Estimates, from a fitted model

Each compound, then its ML-estimated fundamental gap [eV]
BaCu0.7In1.3P2, 0.94
Rb0.6Cs1.4SrC2, 2.11
Cs3CuNb2Te12, 0.67
Sb0.3Bi0.7SI (space group Pnma), 1.60
Cs0.4Rb0.6YTe2O6, 3.64
SrH2C2S5, 3.39
Sc3Cr2In2I9O33, 3.06
Cl0.03Br0.97 (space group P63/mmc), 2.06
Cs3Bi0.5Sb1.5Br9, 2.42
SrHgSiS4 (space group Ama2, no. 40), 3.27
Lu4SrSi4MoO17, 3.44
Cu2P1.5V0.5O7, 2.53
RbSbTeO6 (space group Fd-3m, no. 227), 2.73
Cs4RuO4 (space group C2/m, no. 12), 1.10
LiAs2CuSe4, 1.23
Zn0.86Cd0.14O, 2.86
CsPb0.29Sn0.71I3 (space group Pnma, no. 62), 1.30
MoO1.7S0.3, 1.53
MnO2In2S1.88N0.12, 2.16
Sn0.99Y0.01S2, 2.20
Ba2LaAsO6, 4.59
Mn0.42Ga2Te4Zn0.58, 1.36
Tl2Sn(HS3)2, 2.02
La4In0.6Tb0.4BiS9 (space group P41212, no. 92), 1.75
Tl1.92Rb0.08CdSnTe4, 0.67
Rb0.2Cs0.8SbTe2, 0.58
TeS, 1.38
In6Bi6S17, 1.37
TiCuS2, 0.79
Rb2SnSiS4, 2.80
Cd2Au2O5, 2.08
YbNdO3, 4.03